Approximate values from a learned model for possibly hypothetical materials (not calculations):

1. a-Al0.54Si0.27Y0.14Sc0.05OxNy (N/(N+O) = 0.4): ML-DFT-HSE06 (remark: a learned potential made the glass) predicted gap with tail states 4.1 eV
2. amorphous Se12Ge6Te82: ML-DFT-HSE06 (remark: a learned potential made the glass) predicted gap without tail states 1.2 eV
3. a-Y0.47Si0.47Al0.06OxNy (N/(N+O) = 0.21): ML-DFT-r2SCAN (remark: a learned potential made the glass) predicted gap with tail states 3.7 eV
4. a-As11Ge6Se83: ML-DFT-HSE06 (remark: a learned potential made the glass) predicted gap without tail states 2.2 eV
5. a-Si0.4Al0.34Sr0.26OxNy (N/(N+O) = 0.21): ML-DFT-r2SCAN (remark: a learned potential made the glass) predicted gap with tail states 3.3 eV
6. a-Si0.69Ti0.17Y0.14O1.93: ML-DFT-HSE06 (remark: a learned potential made the glass) predicted gap with tail states 4.8 eV
7. a-Si0.55Al0.36Sc0.09O1.775: ML-DFT-HSE06 (remark: a learned potential made the glass) predicted gap with tail states 5.7 eV
8. amorphous S92Ta8 oxide: ML-DFT-r2SCAN (remark: a learned potential made the glass) predicted gap with tail states 3.7 eV
9. amorphous As78Al22 oxynitride with 10% N: ML-DFT-r2SCAN (remark: a learned potential made the glass) predicted gap with tail states 3.0 eV
10. a-As14S47Te39: ML-r2SCAN+D3 (remark: a learned potential made the glass) predicted gap without tail states 1.2 eV
11. a-Ga21Sb15Te64: ML-DFT-HSE06 (remark: a learned potential made the glass) predicted gap without tail states 1.4 eV
12. a-As34Se35Si15Te16: ML-DFT-HSE06 (remark: a learned potential made the glass) predicted gap without tail states 2.0 eV
13. a-Ga0.41Mg0.35Al0.24O1.325: ML-DFT-r2SCAN (remark: a learned potential made the glass) predicted gap with tail states 3.4 eV
14. amorphous As90Al10 oxynitride with 28% N: ML-DFT-r2SCAN (remark: a learned potential made the glass) predicted gap with tail states 2.5 eV
15. a-Ge26S53Sb21: ML-DFT-HSE06 (remark: a learned potential made the glass) predicted gap without tail states 2.1 eV
16. a-Si0.87Mg0.13OxNy (N/(N+O) = 0.18): ML-DFT-r2SCAN (remark: a learned potential made the glass) predicted gap with tail states 3.9 eV